Calculated results with some random noise added

wurtzite GaN (space group P6$_3$mc), C–vacancy defect pair (C$_{\mathrm{Ga}}$–V$_{\mathrm{Ga}}$); approximate HSE; binding energy (positive if they attract) (C_Ga(+1) + v_Ga(-1) → C_Ga–v_Ga(0)) 1.82 eV
β-Si3N4 (space group P63/m), B on Si's site next to C on N's site; approximate HSE; binding energy (positive if they attract) (B_Si(-1) + C_N(-1) → B_Si–C_N(-2)) -0.63 eV